Surrogate-model predictions

Crystal  System  Method  Binding energy, neutral complex from neutral partners [eV]
4H-SiC  Li_i-Na_i complex  estimated HSE06  1.15